ML estimates for materials that may not exist

ordered Zr0.25Ti0.75O2 (Cmmm) by ML-r²SCAN -> bulk modulus 230 GPa
Ac2LuSnTe3 (C2/m) by ML-LDA -> bulk modulus 49 GPa